A fitted model's guesses for materials that may not exist

Au2ZnIn2S5 [Cm]
functional: ML-r2SCAN meta-GGA
m_e*: 0.216 m_0

CsAl2Ti2F15 [R-3c]
functional: ML-r2SCAN meta-GGA
m_e*: 33 m_0

Sr2CdBr6 [P-3]
functional: ML-r2SCAN+rVV10
m_e*: 0.45 m_0

Y2(TeO3)3 [Pbcn]
functional: ML-r2SCAN meta-GGA
m_e*: 1.55 m_0

Sr10N5BrCl4 [Pna2_1]
functional: ML-r2SCAN+rVV10
m_e*: 0.49 m_0

SrB2O3(OH)2 [Cm]
functional: ML-r2SCAN meta-GGA
m_e*: 0.56 m_0

GdCu2ScO4 [P-3m1]
functional: ML-r2SCAN meta-GGA
m_e*: 1.24 m_0

C16H14Cl3NIn3 [P-1]
functional: ML-r2SCAN+rVV10
m_e*: 4.7 m_0

PbZnNiF6 [P-31c]
functional: ML-r2SCAN+U
m_e*: 2.63 m_0

K2LiSrF5 [P1]
functional: ML-r2SCAN+rVV10
m_e*: 0.62 m_0

MgLa2O4 [I4_1/a]
functional: ML-r2SCAN+U
m_e*: 1.20 m_0

C3O2S2F4 [P2_1/c]
functional: ML-r2SCAN+rVV10
m_e*: 4.9 m_0

CuFe2GaTe4 [I-42m]
functional: ML-r2SCAN+rVV10
m_e*: 1.75 m_0

Tl4LaCe3S8 [R-3m]
functional: ML-r2SCAN meta-GGA
m_e*: 9.0 m_0

TiY2O6 [I4mm]
functional: ML-r2SCAN+rVV10
m_e*: 2.36 m_0

MgZn3S4 [P-4m2]
functional: ML-r2SCAN+rVV10
m_e*: 0.228 m_0

C16H15N3 [P-1]
functional: ML-r2SCAN+rVV10
m_e*: 5.8 m_0

KNaGeF6 [Pnma]
functional: ML-r2SCAN meta-GGA
m_e*: 0.69 m_0

LiInCl3 [P-4m2]
functional: ML-r2SCAN+rVV10
m_e*: 1.08 m_0

NaAgTeSBr2 [C2], carriers: electrons
functional: ML-HSE06 with spin-orbit coupling where it matters, over all directions
m_e*: 0.64 m_0

NaY(CN2)2 [Pbcn]
functional: ML-r2SCAN meta-GGA
m_e*: 1.56 m_0

Ga2(C2Cl6)F8·2H2O [P-1]
functional: ML-r2SCAN+rVV10
m_e*: 5.9 m_0

Na2Ca3PuS6 [C2/m]
functional: ML-r2SCAN meta-GGA
m_e*: 13.7 m_0

Sr3AgHBrF3 [P-1]
functional: ML-r2SCAN meta-GGA
m_e*: 0.83 m_0

PbEr2O4 [Pnma]
functional: ML-r2SCAN meta-GGA
m_e*: 0.82 m_0

Rb2OSeI4 [Cmcm]
functional: ML-r2SCAN+rVV10
m_e*: 0.68 m_0

Ga4SnS7 [P2_1]
functional: ML-r2SCAN+rVV10
m_e*: 0.70 m_0

Ge10Bi2Te14S [P4_3]
functional: ML-HSE06+SOC
m_e*: 0.257 m_0

K2RbRh3Br12 [R-3m]
functional: ML-r2SCAN meta-GGA
m_e*: 2.07 m_0

Cs2PdSb2 [Pmn2_1]
functional: ML-r2SCAN+rVV10
m_e*: 0.93 m_0

strontium magnesium niobate [C2/m]
functional: ML-r2SCAN meta-GGA
m_e*: 0.93 m_0

Ca3ScAgSe5O20 [C2/c]
functional: ML-r2SCAN meta-GGA
m_e*: 0.67 m_0